Machine-learning estimates for possibly hypothetical materials (not first-principles results)

| formula | theory | remark | energy of formation ΔEf [eV atom⁻¹] |
|---|---|---|---|
| melt-quenched amorphous silicon calcium barium oxynitride (Si0.53Ca0.27Ba0.2O0.417N0.742) | ML-r2SCAN+rVV10 | a learned potential made the glass | -1.94 |
| melt-quenched amorphous tungsten aluminum oxynitride (W0.66Al0.34O1.405N0.724) | ML-r2SCAN+rVV10 | a learned potential made the glass | -1.92 |
| amorphous Co35B26Fe22Si17 | ML-r²SCAN | a learned potential made the glass | -0.09 |
| a-W0.67Ba0.33 | ML-r²SCAN | a learned potential made the glass | 0.43 |
| melt-quenched amorphous Ti0.65Nb0.28Ta0.07Ox | ML-r2SCAN+rVV10 | a learned potential made the glass | -3.14 |
| amorphous titanium lanthanum aluminum oxynitride (La/(Ti+La+Al) = 0.4, Al/(Ti+La+Al) = 0.05, N/(N+O) = 0.19) | ML-r2SCAN+rVV10 | a learned potential made the glass | -3.18 |
| amorphous Bi50B26K24 oxide | ML-r2SCAN+rVV10 | a learned potential made the glass | -1.77 |
| melt-quenched amorphous Hf0.67Zr0.21Al0.1La0.02Ox | ML-r2SCAN+rVV10 | a learned potential made the glass | -3.68 |